crystal & symmetry & system & method & remark & result \\
\hline
a-N$_{81}$Sc$_{12}$Mo$_7$ & - & - & ML-r2SCAN & a learned potential made the glass & E$_{form}$ -0.70 eV/atom \\
bilayer CuC6N6H4Cl2 & - & - & ML-r2SCAN+rVV10 & this method failed a lab check & W$_{sep}$ 0.247 J m-2 \\
Cd$_3$ZnTe$_4$ & I-42m, #121 & Li at the Zn position (Li$_\text{Zn}$) & ML-HSE06 & further charges may be stable & (0/-1) thermodynamic transition level above the valence band edge 0.04 eV \\
Nb$_5$Ge$_3$(211) [I4/mcm] deposited on Si$_3$N$_4$(10-10) [P6$_3$/m] & - & - & ML-r2SCAN+rVV10 & this method failed a lab check & ideal work of separation 3.01 J m-2 \\
YCu$_5$Ta & Pnma, #62 & - & ML-r2SCAN & - & modulus of rigidity 52 GPa \\
a-Zr$_{57}$P$_{26}$B$_{12}$Si$_5$ & - & - & ML-r2SCAN & a learned potential made the glass & volumetric mass density 5.73 g/cm^3 \\
amorphous Ba$_{0.6}$Si$_{0.4}$O$_{1.4}$/Si interface & - & - & ML-r2SCAN with hybrid band edges & a learned potential made the glass; this method failed a lab check & conduction band step from Si to Ba$_{0.6}$Si$_{0.4}$O$_{1.4}$ 1.87 eV \\
SrTi2SnO6 & Amm2 & - & ML-r2SCAN & without LO-TO splitting & highest-frequency Γ mode without LO–TO splitting 816 1/cm \\
a-H$_{52}$P$_{48}$ (mass density 1.435 g cm⁻³) & - & - & ML-r2SCAN+rVV10 & a learned potential made the glass & Young modulus 19.7 GPa \\
amorphous Ta$_{0.8}$Nb$_{0.2}$O$_{1.52}$N$_{0.65}$/GaN interface & - & - & ML-r2SCAN with hybrid band edges & a learned potential made the glass; this method failed a lab check & conduction band step from GaN to Ta$_{0.8}$Nb$_{0.2}$O$_{1.52}$N$_{0.65}$ 0.44 eV \\
Y$_2$Nb$_3$Si$_4$ & Pnma, #62 & - & ML-r2SCAN & - & ΔH$_f$ -0.84 eV/atom \\
HfMo$_4$C & P4/nmm, #129 & - & ML-r2SCAN & - & estimated band gap 0.00 eV \\
Rb2SCl4 & I4/mmm & - & ML-evGW0 & - & estimated band gap 5.47 eV \\
a-Se$_{75}$Sn$_{14}$Ge$_{11}$ & - & - & ML-r2SCAN & a learned potential made the glass & static k value 10.6 \\
K$_2$MgBr$_4$ & I4/mmm, #139 & (101) facet, from the bulk band edges & ML-HSE06 & - & IP 6.81 eV \\
NaBi & P2$_1$2$_1$2$_1$, #19 & - & ML-HSE06 & - & high-frequency relative permittivity 15.5 \\
junction between NaTaO$_3$ and Na$_{0.5}$K$_{0.5}$TaO$_3$ on La$_{0.5}$Bi$_{0.5}$Al$_{0.75}$Sc$_{0.25}$O$_3$(001) & - & - & an ML model of a dielectric-dependent hybrid+SOC & this method failed a lab check & valence band step from K$_{0.5}$Na$_{0.5}$TaO$_3$ to NaTaO$_3$ -0.15 eV \\
CsNb$_3$O$_8$ & Cmcm, #63 & - & ML-r2SCAN & - & high-frequency dielectric constant ε$_∞$ (r2SCAN) 3.84 \\
bilayer PtTe & - & - & ML-r2SCAN+rVV10 & this method failed a lab check & W$_{sep}$ 0.712 J m-2 \\
VHf$_6$F$_{14}$ & Cmce, #64 & - & ML-HSE06 & - & estimated band gap 1.43 eV \\
AlP(111)B [F-43m] grown on InGaZnO$_4$(11-20) [R3m] & - & - & ML-r2SCAN+rVV10 with HSE06 band edges & - & valence band step from InGaZnO$_4$ to AlP 1.75 eV \\
CdGaAlS$_4$ & I-4, #82 & Si at the Ga position (Si$_\text{Ga}$) & ML-HSE06 & further charges may be stable & (+1/0) thermodynamic transition level above the valence band edge 3.37 eV \\
Fm-3m SrF2(111) on Fd-3m ZnAl2S4(100) & - & - & ML-r2SCAN+rVV10 with HSE06 band edges & - & valence band step from ZnAl$_2$S$_4$ to SrF$_2$ -3.55 eV \\
BaAgBiSe$_3$ & R-3m, #166 & - & ML-r2SCAN+rVV10 & - & modulus of rigidity 21.5 GPa \\